Learned estimates of DFT results for real and hypothetical materials.

Crystal & Space group & System & Method & Remark & Result \\
\hline
SrYIn3(151) surface & Cmcm & - & ML-r²SCAN & - & workfunction 3.54 eV \\
RbTmO2 & R-3m & Mg on Tm's site & ML-r²SCAN with HSE06 band edges & further charges may be stable; 4f levels left out & (0/1−) thermodynamic transition level above the valence band edge 1.18 eV \\
Be7CdSn8Sb16 & I-4 & - & ML-r²SCAN & - & incompressibility 50.4 GPa \\
Mg3GeO(211) surface & Pm-3m & - & ML-r²SCAN & - & surface energy γ 1.05 J m-2 \\
CuCrO4 & Cmcm & (010) surface & ML-r²SCAN+U & - & ionization potential (IP) 8.35 eV \\
Be2HfZrTe2 & P21/m & - & ML-r²SCAN+rVV10 & - & predicted energy band gap 0.00 eV \\
Sr2Pd3CuGa2 & P3m1 & - & ML-r²SCAN & - & predicted energy band gap 0.00 eV \\
Sr4SiBi & C2/c & - & ML-HSE06 & - & predicted energy band gap 0.00 eV \\
NiBi2/SiGe(110) & - & - & ML-r²SCAN with HSE06 band edges & this method failed a lab check & electron injection barrier 0.75 eV \\
KTaO3(110)–Ir(111) interface & - & - & ML-r²SCAN+rVV10 with HSE06 band edges & - & electron injection barrier 0.14 eV \\
Sr8Ru4WTeO24 & C2/m & substitutional Pt impurity at the Te site (PtTe) & ML-r²SCAN with HSE06 band edges & further charges may be stable & (0/1−) thermodynamic transition level above the valence band edge 0.72 eV \\
CrP2/AlGaN2(000-1) & - & - & ML-r²SCAN & - & interface energy per unit area 1.92 J m-2 \\
Ba4CaTeO8 & Cmcm & Te-site vacancy (VTe) & ML-HSE06 & further charges may be stable & (0/1−) thermodynamic transition level above the valence band edge 1.72 eV \\
InxGa1−xP (x = 0.75)–MgSe1−xTex (x = 0.25) heterointerface, strained to AlAs0.6875Sb0.3125 (110) & - & - & ML-HSE06 + SOC & this method failed a lab check & barrier height for holes going from In0.75Ga0.25P to MgSe0.75Te0.25 0.65 eV \\
BiTe2 bilayer & - & - & ML-r²SCAN+rVV10 & this method failed a lab check & work of separation 0.355 J m-2 \\
TaO(PO4) & Pnma & P vacancy migration, ion charge: 2, path: the easiest & ML-HSE06 on a learned potential's paths & - & migration energy 2.44 eV \\
C13H14F2SiPa & P-1 & - & ML-r²SCAN+rVV10 & - & effective mass (holes) 14.1 mₑ \\
amorphous Hf0.44Al0.37Si0.19O1.815 & - & - & ML-r²SCAN+rVV10 & a learned potential made the glass & ΔE_form -3.39 eV atom⁻¹ \\
CuC2SH2Br & P-1 & - & ML-r²SCAN+rVV10 & - & predicted energy band gap 1.55 eV \\
BaSrBeSO6 & Pmn21 & - & ML-r²SCAN & - & incompressibility 89 GPa \\
LaAlxSc1−xO3 (x = 0.5)–SrTixGe1−xO3 (x = 0.75) heterointerface, strained to KTa0.25Nb0.75O3 (001) & - & - & an ML model of a dielectric-dependent hybrid + SOC & this method failed a lab check & barrier height for holes going from LaAl0.5Sc0.5O3 to SrTi0.75Ge0.25O3 -0.27 eV \\
amorphous Si0.56Ba0.33Al0.11OxNy (N/(N+O) = 0.51) & - & - & ML-r²SCAN & a learned potential made the glass & dielectric constant κ (static) 11.2 \\
amorphous Ge78Sb5Se17 & - & - & ML-r²SCAN+rVV10 & a learned potential made the glass & ΔE_form 0.11 eV atom⁻¹ \\
InAlO3 & P63/mmc & Sn on In's site & ML-HSE06 & further charges may be stable & (1+/0) thermodynamic transition level above the valence band edge 3.99 eV \\
R-3m MoB2(01-12) on Fm-3m Mg2Sn(110) & - & - & ML-r²SCAN+rVV10 with HSE06 band edges & this method failed a lab check & electron injection barrier 0.09 eV \\
TiNb2Sn & P42/mmc & - & ML-r²SCAN & - & plasma energy ħω_p 3.29 eV \\
Y3SiBi2 & Immm & (011) surface & ML-r²SCAN & - & workfunction 3.48 eV \\
Bi2Mo3Se12(010) surface & P21/c & - & ML-r²SCAN & - & ionization potential (IP) 5.30 eV \\
BaCu2O2 & I41/amd & - & ML-r²SCANh & - & electronic dielectric constant 4.85 \\
NaGaO2 & P41212 & neutral Ga-site vacancy (VGa), Ga-rich growth conditions & ML-r²SCAN+U & - & E_form 9.41 eV \\
Os(0001) on TiO2(101) (anatase structure) & - & - & ML-r²SCAN+rVV10 with HSE06 band edges & - & electron injection barrier 0.32 eV \\
Cu2HfSe3 & C2/m & - & ML-r²SCAN & - & static relative permittivity 15.4 \\